1. Si(111) with an Ag<sub>3</sub>Sn overlayer: ML-r²SCAN with HSE06 band edges (remark: this method failed a lab check) electron barrier 0.68 eV
2. Mo, dilute Pt dopant: ML-r²SCAN heat of solution from its element 0.33 eV
3. amorphous Ta<sub>20.9</sub>Si<sub>6.9</sub>Ge<sub>2.1</sub>O<sub>70.1</sub>: ML-r²SCAN (remark: a learned potential made the glass) static dielectric constant 12.7
4. Rb<sub>10</sub>Ag<sub>3</sub>O<sub>4</sub> [R-3m]: ML-r²SCAN+rVV10 shear modulus 7.1 GPa
5. Ca<sub>2</sub>Mg<sub>3</sub>Ge<sub>15</sub>Pd<sub>20</sub> [I4/mmm]: ML-r²SCAN bulk modulus 123 GPa
6. ScNi<sub>4</sub>P<sub>2</sub> [Cmmm], (0 1 0) surface plane: ML-RPBE adsorption energy of CO by RPBE -0.99 eV
7. amorphous tin-selenium-sulfur (15 at.% Sn, 50 at.% Se and 35 at.% S): ML-r²SCAN+rVV10 (remark: a learned potential made the glass) density 3.78 g/cm³
8. Mg4TiW3O11 [P21/m]: ML-HSE06 electronic permittivity 5.30
9. Cu2MgIn2S5 [I-42d]: ML-HSE06 estimated band gap 1.56 eV
10. SrCaHgF<sub>6</sub> [Imma]: ML-r²SCAN formation energy -3.30 eV per atom
11. Mg<sub>15</sub>Hf<sub>16</sub>WN<sub>32</sub> [Pmm2]: ML-r²SCAN shear modulus 159 GPa
12. GaSn2B3O9 [P21]: ML-r²SCAN static dielectric constant 12.8
13. amorphous As54S46: ML-r²SCAN+D3 (remark: a learned potential made the glass) formation energy -0.01 eV/atom
14. AgIn6Sn2 [C2/m]: ML-r²SCAN bulk modulus 44.4 GPa
15. Sc<sub>3</sub>RhSi<sub>3</sub> [Pnma], (0 0 1) surface plane: an ML model of the study of adsorption in HSE06 (starting from r²SCAN's structures) adsorption energy of H2O by HSE06 -0.95 eV
16. PtTe(0001)/RuSi(110) Schottky contact: ML-r²SCAN+rVV10 with HSE06 band edges (remark: this method failed a lab check) electron barrier 0.34 eV
17. amorphous germanium-tellurium-selenium (28 at.% Ge, 42 at.% Te and 30 at.% Se): ML-r²SCAN+rVV10 (remark: a learned potential made the glass) Young's modulus 18.2 GPa
18. 1L PtSe<sub>2</sub>/Co(10-10): ML-r²SCAN+rVV10 with HSE06 band edges (remark: this method failed a lab check) electron barrier 1.10 eV
19. Na(110) on MoC(10−10) (tungsten carbide structure): ML-r²SCAN+rVV10 (remark: this method failed a lab check) work of separation 1.64 J/m²
20. amorphous Al38Si34N28 oxide: ML-r²SCAN+rVV10 (remark: a learned potential made the glass) formation energy -2.66 eV/atom
21. PbZn8Sn3O16 [P2], (001) surface: ML-r²SCAN surface energy 1.15 J/m²
22. Si(111) with an YB<sub>2</sub> overlayer: ML-r²SCAN interface energy 0.81 J/m²
23. Ba<sub>3</sub>HgTe<sub>4</sub> [P-43m], Te<sub>Hg</sub> defect, at the allowed chemical potentials that minimize its formation energy: ML-r²SCAN+rVV10 with HSE06 band edges (remark: further charges may be stable) formation energy with Fermi level in mid gap 1.29 eV
24. ZrN(100)/CuGaTe<sub>2</sub>(110): ML-r²SCAN+rVV10 (remark: this method failed a lab check) work of separation 1.21 J/m²
25. InAs<sub>0.4375</sub>P<sub>0.5625</sub>/In<sub>0.75</sub>Ga<sub>0.25</sub>As interface grown on MgS(001): ML-HSE06 with spin–orbit coupling (remark: this method failed a lab check) hole barrier from the first layer into the second -0.23 eV
26. amorphous Zn<sub>33.1</sub>Al<sub>9.7</sub>Sn<sub>3.2</sub>O<sub>54</sub>: ML-r²SCAN+rVV10 (remark: a learned potential made the glass) density 5.10 g/cm³
27. amorphous In72W16Zr12 oxide: ML-r²SCAN with HSE06's shift (remark: a learned potential made the glass; this method failed a lab check) estimated Tauc gap 3.38 eV
28. Ba<sub>6</sub>Pt [Pnma]: ML-r²SCAN shear modulus 5.8 GPa
29. Ba<sub>3</sub>ZrO<sub>5</sub> [Pnma]: ML-r²SCAN bulk modulus 79 GPa
30. AlInSi2O6 [P-1]: ML-r²SCAN static dielectric constant 10.8
31. Zr<sub>12</sub>Ta<sub>4</sub>Bi<sub>4</sub>Pb<sub>5</sub>O<sub>45</sub> [P2<sub>1</sub>]: ML-r²SCAN static dielectric constant 53.0
32. CaZnO<sub>2</sub> [P4/nmm]: ML-r²SCAN electronic permittivity by r2SCAN 4.09